Crystal & Method & Interface energy [J/m²] \\
\hline
YTe in contact with GaP(110) & ML-r²SCAN & 0.07 \\
PdIn in contact with GaP(110) & ML-r²SCAN & 0.93 \\
Ca5Si3 on AlGaN2(000-1) & ML-r²SCAN & 0.92 \\
Fe$_{2}$As in contact with GaSb(110) & ML-r²SCAN & 1.54 \\
Ru2B3 on β-Ga2O3(-201) & ML-r²SCAN & 0.44 \\
Sc3CoC4 on N-terminated diamond(001) & ML-r²SCAN & 1.60 \\
MgCu$_{2}$ in contact with ZnTe(001) & ML-r²SCAN & 0.30 \\
Y$_{2}$Au in contact with AlN(10$\bar{1}$0) & ML-r²SCAN & 0.99 \\
NbPt$_{2}$ in contact with InGaAs$_{2}$(001) & ML-r²SCAN & 1.07 \\
Zr$_{2}$Rh in contact with 3C-SiC(001) & ML-r²SCAN & 1.15 \\
MgAg on CdSe(000-1) & ML-r²SCAN & -0.40 \\
NbAu$_{2}$ in contact with ZnSe(110) & ML-r²SCAN & 1.18 \\
ZrRh3 on InAlAs2(110) & ML-r²SCAN & 0.30 \\
Tl in contact with GaSb(110) & ML-r²SCAN & 0.47 \\
Lu$_{5}$Si$_{3}$ in contact with Si(001), with Se segregated at the interface & ML-r²SCAN & 0.41 \\
Ba in contact with AlGaAs$_{2}$(110) & ML-r²SCAN & -1.78 \\
Ti$_{3}$Ir in contact with Ge(111) & ML-r²SCAN & 0.08 \\
Ag$_{3}$In in contact with AlAs(001) & ML-r²SCAN & 0.77 \\
TiSb in contact with CdTe(001) & ML-r²SCAN & 0.52 \\
CaPb$_{3}$ in contact with BAs(001) & ML-r²SCAN & 0.00 \\
Au$_{3}$In in contact with InGaP$_{2}$(110) & ML-r²SCAN & 0.39 \\
VNi$_{2}$Ga in contact with GaAs(110) & ML-r²SCAN & 0.82 \\
TiSe in contact with InGaAs$_{2}$(110) & ML-r²SCAN & 0.72 \\
Zr$_{3}$Si$_{2}$ in contact with SiGe(110) & ML-r²SCAN & 0.84 \\
Sc3Si5 on InP(110) & ML-r²SCAN & 0.12 \\
NbSn$_{2}$ in contact with AlGaN$_{2}$(0001) & ML-r²SCAN & 1.43 \\
Nb$_{3}$Ir in contact with BP(110) & ML-r²SCAN & 1.52 \\
PtGe2 on ZnS(001) & ML-r²SCAN & 1.00 \\
MgPd in contact with Si(001), with O segregated at the interface & ML-r²SCAN & -0.27 \\
NiP$_{3}$ in contact with AlSb(001) & ML-r²SCAN & 0.65 \\
RhO$_{2}$ in contact with GaSb(110) & ML-r²SCAN & -3.32 \\
ZrOs2 on F-terminated diamond(111) & ML-r²SCAN & -3.43 \\